A fitted model's guesses for possibly hypothetical materials (not first-principles results).

compound	functional	mass density [g cm⁻³]
melt-quenched amorphous Si32.1La3Mg2.2O46.4N16.3	an ML model of a learned potential	2.90
melt-quenched amorphous Si19.3Al10.2Sc5.5Y4.3O44.9N15.8	an ML model of a learned potential	3.17
melt-quenched amorphous silicon-antimony-sulfur (3 at.% Si, 27 at.% Sb and 70 at.% S)	an ML model of a learned potential	3.46
amorphous La68Si24Y8 oxide	an ML model of a learned potential	5.40
melt-quenched amorphous Si24.4Sr12.4Ti4.6O35.2N23.4	an ML model of a learned potential	3.41
melt-quenched amorphous Si-Mg-Y-O (cation ratio Si:Mg:Y = 71:19:10)	an ML model of a learned potential	2.63
melt-quenched amorphous Si-Y-La-O (cation ratio Si:Y:La = 46:32:22)	an ML model of a learned potential	4.30
amorphous As2Ge3Si3Te92	an ML model of a learned potential	5.65